# Values estimated by a neural network for known or invented materials (not calculations)

Task: estimate the ML-r²SCAN result for a neutral N vacancy defect (VN) in Al3ZrN4 (Pm-3m, no. 221) (under nitrogen-rich conditions).
Answer: defect formation energy 3.0 eV

Task: estimate the ML-r²SCAN+rVV10 with HSE06 band edges result for a hexagonal TaB2(0001) contact to cubic NaF(100) (remark: this method failed a lab check).
Answer: Schottky barrier Φ_n 2.9 eV

Task: estimate the ML-r²SCAN result for Ni2HgSiS4 (I-42m, no. 121).
Answer: hole effective mass 1.8 m_e

Task: estimate the ML-r²SCAN result for Rb9Mg6Cl14F7 (P1).
Answer: enthalpy of formation -2.7 eV/atom